Machine-learning estimates:

| formula | space group | case | method | remark | transition level above valence band (0/-1) [eV] |
|---|---|---|---|---|---|
| monoclinic AuGaS2 | Cc | Ga-site Mg | ML-HSE06 | further charges may be stable | 0.1 |
| orthorhombic SrY2O4 | Cmcm | Y-site Mg | ML-HSE06 | further charges may be stable | 0.9 |
| orthorhombic SrZr3CS5 | Cmc2_1 | S-site N | ML-r2SCAN+rVV10 with HSE06 band edges | further charges may be stable | 0.2 |
| monoclinic In2MoO4(TeO3)2 | P2_1/c | O-site C | ML-HSE06 | further charges may be stable | 2.7 |